Estimates, from a fitted model

# ML-estimated bulk modulus K [GPa]; ML-estimated highest phonon frequency [cm-1]; ML-estimated Debye temperature [kelvins]; ML-estimated enthalpy of formation [eV/atom]; ML-estimated atomic volume Ω [Å^3]
trigonal TbTeI [P3m1, No. 156] 22.3 170 147 -1.60 37.5
hexagonal Mn5As3 [P63/mcm, No. 193] 69 270 284 -0.31 15.74
CoCl3 23.1 380 228 -0.87 21.5
Sr9Au2O12 104 550 357 -2.53 15.76
GaV 145 270 444 -0.30 14.27
orthorhombic CdBaCl4 [Pbcn, No. 60] 27.3 260 182 -2.13 28.5
DySiGe4 83 320 325 -0.33 19.75
CaDyO3 120 640 420 -3.41 14.15